ML estimates for possibly hypothetical materials (not first-principles results)

crystal  space group  system  method  work function [eV]
La2Mn3Al  R-3m  (10-17) surface  ML-r2SCAN  2.99
orthorhombic PuAsS(101) surface  Pnma  -  ML-r2SCAN+rVV10  4.14
monoclinic Al4Ge5Si2(001) surface  P2/m  -  ML-r2SCAN  4.71
YMg5Ni2  Immm  (013) surface  ML-r2SCAN  3.52